Calculated results with some random noise added

compound, symmetry, case, method, remark, result
ordered Hf0.5Zr0.5O2, "Pc, monoclinic", "magnesium atom occupying a hafnium lattice site next to a magnesium atom occupying a hafnium lattice site, ordered alloy phase", approximate DFT-HSE06, the host may rearrange around Mg_Hf–Mg_Hf(0); the host may rearrange around Mg_Hf(+1); a lower state of Mg_Hf(+1) may be missing, complex binding energy (> 0 is attractive) for Fermi level at the host's own trapped hole's level 1.25 eV
beta-gallium oxide, -, gallium vacancy defect next to an indium atom occupying a gallium lattice site, approximate DFT-HSE06, In_Ga–v_Ga can rearrange into a lower defect; v_Ga can rearrange into a lower defect, complex binding energy (> 0 is attractive) for neutral pair from neutral constituents 0.04 eV
baddeleyite (zirconia), -, tantalum atom occupying a zirconium lattice site next to a gallium atom occupying a zirconium lattice site, approximate DFT-HSE06, -, complex binding energy (> 0 is attractive) for EF at midgap 0.34 eV
monoclinic hafnium oxide, -, tungsten atom occupying a hafnium lattice site next to a carbon atom occupying an oxygen lattice site, approximate DFT-HSE06, the host may rearrange around C_O–W_Hf(+4); C_O–W_Hf can rearrange into a lower defect, complex binding energy (> 0 is attractive) for C_O (q = +3) + W_Hf (q = +1) -> (C_O-W_Hf) (q = +4) 0.51 eV